ML estimates for materials that may not exist.

Calculations on K2Ag2GeS4 (Fddd) with ML-DFT (r2SCAN) yield a low-frequency dielectric constant of 10.1.
Calculations on the Ag(100)–monolayer PdSe₂ interface with ML-r2SCAN+rVV10 yield a rigid work of separation of 1.00 J/m².
With ML-r2SCAN, quasi-harmonic to first order, we obtain for RbSc₂V₃Mo₂O₁₇ (Pm) a mean linear thermal expansion coefficient at 300 K from r2SCAN of 9.9 ppm/°C.
Calculations on Sr3Th3Cu4Pd4 (P-6m2) with ML-DFT (r2SCAN) yield an estimated energy gap of 0.00 eV.